Estimated by a model fitted to DFT

P-3m1 SnSe2(0001) on Fm-3m NaF(100); ML-estimated r²SCAN+rVV10; work of separation: 0.23 J m⁻²
P63/mmc Hf(10-11) on P-6m2 MoP(10-11); ML-estimated r²SCAN+rVV10; work of separation: 4.46 J m⁻²
PdCoO2(01-12)/ScCl3(0001) interface; ML-estimated r²SCAN+rVV10 (remark: this method failed a lab check: work of separation); work of separation: 0.37 J m⁻²
TiSe2(0001)/MoGe2(001) interface; ML-estimated r²SCAN+rVV10; work of separation: 1.44 J m⁻²
MoP(10-11)/KN3(100) interface; ML-estimated r²SCAN+rVV10 (remark: this method failed a lab check: work of separation); work of separation: 0.98 J m⁻²
P6/mmm VB2(10-12) on R-3m CuRhO2(10-11); ML-estimated r²SCAN+rVV10 (remark: this method failed a lab check: work of separation); work of separation: 3.91 J m⁻²
Sc5Ge3(10-11)/KYS2(10-14) interface; ML-estimated r²SCAN+rVV10 (remark: this method failed a lab check: work of separation); work of separation: 1.11 J m⁻²
TaSe3(10-1)/Ge(111) interface; ML-estimated r²SCAN+rVV10 (remark: this method failed a lab check: work of separation); work of separation: 0.57 J m⁻²
TiAl(001)/TiB2(10-11) interface; ML-estimated r²SCAN+rVV10; work of separation: 4.97 J m⁻²
Fm-3m VN(100) on Pm-3m SrTiO3(100); ML-estimated r²SCAN+rVV10 (remark: this method failed a lab check: work of separation); work of separation: 2.33 J m⁻²
LaMg3(110)/GaP(100) interface; ML-estimated r²SCAN+rVV10 (remark: this method failed a lab check: work of separation); work of separation: 2.05 J m⁻²
LaMg2(111)/RuAs2(010) interface; ML-estimated r²SCAN+rVV10 (remark: this method failed a lab check: work of separation); work of separation: 2.76 J m⁻²
YNi2(111)/Cr3C(010) interface; ML-estimated r²SCAN+rVV10; work of separation: 4.13 J m⁻²
Pnma Cr3C2(001) on I4/mmm Sr3Ti2O7(001); ML-estimated r²SCAN+rVV10 (remark: this method failed a lab check: work of separation); work of separation: 1.28 J m⁻²
MoSi2(101)/YAg(111) interface; ML-estimated r²SCAN+rVV10; work of separation: 3.24 J m⁻²
Hf2Ge(101)/MgGeAs2(110) interface; ML-estimated r²SCAN+rVV10 (remark: this method failed a lab check: work of separation); work of separation: 1.85 J m⁻²
PaIr3(100)/4H SiC(11-20) interface; ML-estimated r²SCAN+rVV10 (remark: this method failed a lab check: work of separation); work of separation: 3.82 J m⁻²
Pnma SrGd2O4(001) on Fm-3m Li2S(110); ML-estimated r²SCAN+rVV10; work of separation: 0.64 J m⁻²
Ta2C(01-11)/hexagonal Co(10-10) interface; ML-estimated r²SCAN+rVV10; work of separation: 3.95 J m⁻²
R-3m PtTe(0001) on P-6m2 WN(10-10); ML-estimated r²SCAN+rVV10; work of separation: 0.64 J m⁻²
La(111)/SrMoO3(110) (cubic perovskite type); ML-estimated r²SCAN+rVV10 (remark: this method has passed no lab check, and failed one on pairs that react); work of separation: 2.57 J m⁻²
NiMnSb(110)/AuSn(10-10) interface; ML-estimated r²SCAN+rVV10; work of separation: 1.85 J m⁻²
AgCd2GaS4(110)/monoclinic Ga2O3(100) interface; ML-estimated r²SCAN+rVV10; work of separation: 0.41 J m⁻²
TbZn(100)/FeRh(111) interface; ML-estimated r²SCAN+rVV10; work of separation: 3.89 J m⁻²
Fm-3m NbN(100) on Fd-3m TiW(100) [bcc (100)]; ML-estimated r²SCAN+rVV10; work of separation: 5.45 J m⁻²
In(110)/Hf5Ge3(10-10) interface; ML-estimated r²SCAN+rVV10; work of separation: 2.62 J m⁻²
YB12(111)/Ti2GaC(0001) interface; ML-estimated r²SCAN+rVV10; work of separation: 8.44 J m⁻²
Pm-3m Cu3Au(111) on P3121 IrGe4(0001); ML-estimated r²SCAN+rVV10; work of separation: 2.36 J m⁻²
ZrSi2(010)/ZnSnP2(100) interface; ML-estimated r²SCAN+rVV10 (remark: this method failed a lab check: work of separation); work of separation: 1.95 J m⁻²
R-3m B6As(10-11) on P21 HfZrO4(001) [ferroelectric hafnia (100)]; ML-estimated r²SCAN+rVV10; work of separation: 2.26 J m⁻²
HfB2(11-20)/K3AuO(100) interface; ML-estimated r²SCAN+rVV10 (remark: this method failed a lab check: work of separation); work of separation: 1.1 J m⁻²
Ir2P(100)/PtF4(010) interface; ML-estimated r²SCAN+rVV10 (remark: this method failed a lab check: work of separation); work of separation: 2.21 J m⁻²